Estimates for ideal, clean interfaces

At the ML-estimated r2SCAN+rVV10 level, L12 NbIr₃(100) on a defect chalcopyrite ZnIn₂Se₄(100) substrate (remark: this method failed a lab check: work of separation) shows a work of separation of 2.65 J/m².
At the ML-estimated r2SCAN+rVV10 level, hexagonal AuSn(0001) on a rhombohedral AgScO₂(0001) substrate (remark: this method failed a lab check: work of separation) shows a work of separation of 1.96 J/m².
At the ML-estimated r2SCAN+rVV10 level, MAX-phase Ti₂AlN(0001) on a pyrite-type PdSb₂(111) substrate shows a work of separation of 3.38 J/m².
At the ML-estimated r2SCAN+rVV10 level, HfO₂(001) (baddeleyite structure) covered by Sr(001) (remark: this method failed a lab check: a work of adhesion's change between two substrates) shows a work of separation of 1.44 J/m².
According to ML-estimated r2SCAN+rVV10, orthorhombic BaPd(111) on an orthorhombic ScGe(010) substrate has a work of separation of 1.35 J/m².
At the ML-estimated r2SCAN+rVV10 level, orthorhombic BaTiO₃(100) on an orthorhombic BaH₂(001) substrate shows a work of separation of 1.47 J/m².
According to ML-estimated r2SCAN+rVV10, P63/mmc Cd(10-11) on Pm-3m YB6(110) has a work of separation of 1.58 J/m².
According to ML-estimated r2SCAN+rVV10, tetragonal CuAl₂(110) on a hexagonal Sr(10-10) substrate has a work of separation of 1.72 J/m².